Estimated by a model fitted to DFT

Fd-3m YPt2(100) covered by Pnma Ru2Si(010); ML-r²SCAN+rVV10; W_sep 3.43 J/m2